Predictions of a model fitted to DFT for materials that may not exist (not simulated directly).

Formula, Symmetry, System, Theory, Remark, Result
tetragonal Ta4SiB, P4/mcc, -, ML-DFT-r2SCAN, -, bulk modulus B 244 GPa
rhombohedral NiSn3Te6I2O24, R-3, gallium atom occupying a tin lattice site (Ga_Sn), ML-DFT-HSE06, further charges may be stable, E(+/0) - E_VBM 0.4 eV
rhombohedral GdSiTe3, R-3, "native gadolinium interstitial (Gd_i), at the chemical potential limit most favorable to the defect", ML-r2SCAN+rVV10 with HSE06 band edges, further charges may be stable, energy of defect formation with the Fermi level at the gap centre 1.9 eV
NbGa7Sb8, F-43m, -, ML-DFT-r2SCAN, -, static dielectric constant κ 18
monoclinic Ba2CaMoO6, C2/m, -, ML-DFT-HSE06, -, electronic contribution to the dielectric constant 4.2
Zr3Ge(110)/Ga2AsP(100) [zincblende (110)], -, -, ML-r2SCAN+rVV10, this method failed a lab check, work of separation 3.0 J/m²
cubic Na2Mg2O3, Pm-3m, -, ML-DFT-HSE06, -, estimated electronic band gap 3.3 eV
monoclinic Ca2Ir3O8, C2, -, ML-DD-r2SCANH with spin-orbit coupling, -, estimated electronic band gap 1.3 eV
GaP0.625As0.375/Al0.1875Ga0.8125P0.875Sb0.125 heterojunction on InP(001), -, -, ML-HSE06 + SOC, this method failed a lab check, valence band offset Ev(GaAs0.375P0.625) − Ev(Al0.1875Ga0.8125P0.875Sb0.125) 0.0 eV
glassy Si76Se17Ga7, -, -, ML-r2SCAN+D3, a learned potential made the glass, ΔE_form -0.3 eV/atom
La3Cu8Al3, C2/m, -, ML-DFT-r2SCAN, -, ħω_p 3.2 eV
DyCu4In, F-43m, (311) surface, ML-DFT-r2SCAN, -, surface energy σ 1.6 J/m²